Estimated by a model fitted to DFT

| Compound | Theory | Remark | Work of separation [J m-2] |
|---|---|---|---|
| P4/nmm AcOCl(001) on P42/mnm ZnF2(100) | surrogate r2SCAN+rVV10 | - | 0.91 |
| P63/mmc Pt2B(10-10) on top of Fd-3m ZnAl2O4(111) | surrogate r2SCAN+rVV10 | this method failed a lab check: work of separation | 3.16 |
| Ia-3 Tm2O3(110) on top of F-43m BN(110) | surrogate r2SCAN+rVV10 | - | 1.9 |
| Fm-3m Pd(100) on top of Fm-3m PbSe(110) | surrogate r2SCAN+rVV10 | this method failed a lab check: work of separation | 1.92 |
| R-3m NaN3(01-12) on top of P-31m PbSb2O6(10-12) | surrogate r2SCAN+rVV10 | - | 0.64 |
| Fm-3m Ca(110) on top of C2/m Ni3Sn4(100) | surrogate r2SCAN+rVV10 | - | 2.18 |
| P63/mmc AuSn(10-11) on top of P-6m2 TaN(10-10) | surrogate r2SCAN+rVV10 | - | 0.97 |
| F-43m BP(111)A on top of P63/mmc YCuO2(11-20) | surrogate r2SCAN+rVV10 | - | 1.72 |